Surrogate-model predictions

formula & functional & remark & W_sep [J/m2] \\
\hline
MgB2(10-11) on a Mo3B2(201) substrate & ML-estimated r2SCAN+rVV10 & - & 4.22 \\
Fd-3m LaPt2(110) on P-3m1 Sb2Te(0001) & ML-estimated r2SCAN+rVV10 & - & 1.49 \\
MgSiAs2(100) on a SnS(100) substrate & ML-estimated r2SCAN+rVV10 & - & 0.48 \\
Sc5Ge3(0001) on a Co2FeAl(111) substrate & ML-estimated r2SCAN+rVV10 & - & 3.57 \\
Ru(10-11) on a GaO2H(100) substrate & ML-estimated r2SCAN+rVV10 & this method failed a lab check: work of separation & 0.98 \\
Ni3P(100) on a CoSi(110) substrate & ML-estimated r2SCAN+rVV10 & - & 3.42 \\
Al(111) on a LiI(110) substrate & ML-estimated r2SCAN+rVV10 & this method failed a lab check: work of separation & 0.29 \\
SrZnO2(001) on a CoAl2O4(111) substrate & ML-estimated r2SCAN+rVV10 & - & 1.83 \\
YCu5(10-10) on a Cu2SiSe3(010) substrate & ML-estimated r2SCAN+rVV10 & this method failed a lab check: work of separation & 2.19 \\
Cu2ZnGeS4(110) on a MgSc2S4(110) substrate & ML-estimated r2SCAN+rVV10 & - & 1.38 \\
MoSe2(0001) on a Mg2PN3(100) substrate & ML-estimated r2SCAN+rVV10 & - & 0.45 \\
ZrGe2(010) on a BiGaO3(001) substrate & ML-estimated r2SCAN+rVV10 & this method failed a lab check: work of separation & 1.51 \\
HoS(100) on a Lu2Si2O7(110) substrate & ML-estimated r2SCAN+rVV10 & this method failed a lab check: work of separation & 1.16 \\
ScPd3(110) on a Ti8Se3(001) substrate & ML-estimated r2SCAN+rVV10 & - & 3.43 \\
Ni(111)/Si-terminated W5Si3-structured Mo5Si3(110) interface & ML-estimated r2SCAN+rVV10 & this method has passed no lab check, and failed one on pairs that react & 4.47 \\
Pm-3n Nb3Te(110) on P42/nmc ZrO2(001) & ML-estimated r2SCAN+rVV10 & this method failed a lab check: work of separation & 2.25 \\
ZrNi3(0001) on a MgB9N(0001) substrate & ML-estimated r2SCAN+rVV10 & this method failed a lab check: work of separation & 4.99 \\
hexagonal C(0001) on a NaInSe2(11-20) substrate & ML-estimated r2SCAN+rVV10 & this method failed a lab check: work of separation & 0.23 \\
KCuO2(010) on a PtF4(110) substrate & ML-estimated r2SCAN+rVV10 & - & 0.92 \\
WSi2(001) on a NdNbO4(22-1) substrate & ML-estimated r2SCAN+rVV10 & this method failed a lab check: work of separation & 1.58 \\
I4/mcm Ta2Si(101) on Pm-3m MgAu(111) & ML-estimated r2SCAN+rVV10 & - & 2.74 \\
CoSi2(111) on a cubic ZrO2(111) substrate & ML-estimated r2SCAN+rVV10 & this method failed a lab check: work of separation & 1.78 \\
TiSi(210) on a TaO2(100) substrate & ML-estimated r2SCAN+rVV10 & - & 1.56 \\
Ni3Sn4(100) on a SnS2(0001) substrate & ML-estimated r2SCAN+rVV10 & this method failed a lab check: work of separation & 1.28 \\
NiSb(0001) on a Ti3InN(111) substrate & ML-estimated r2SCAN+rVV10 & - & 3.71 \\
Ga(111) on a Rb2PtS2(011) substrate & ML-estimated r2SCAN+rVV10 & this method failed a lab check: work of separation & 0.59 \\
P-4m2 InGaSb2(001) [zincblende (100)] on I-42m Cu2HgGeS4(110) & ML-estimated r2SCAN+rVV10 & - & 0.8 \\
cubic La(100) on an YGe3(010) substrate & ML-estimated r2SCAN+rVV10 & - & 2.86 \\
SrGa4(103) on a TiO2(101) (P4_2/mnm) substrate & ML-estimated r2SCAN+rVV10 & this method failed a lab check: work of separation & 0.96 \\
P42/mnm Ti2N(210) on P63/mmc Tm(0001) & ML-estimated r2SCAN+rVV10 & - & 3.22 \\
InBi(001) on an YZn(100) substrate & ML-estimated r2SCAN+rVV10 & - & 1.85 \\
Nb5Se4(100) on a K2Te(110) substrate & ML-estimated r2SCAN+rVV10 & this method failed a lab check: work of separation & 0.44 \\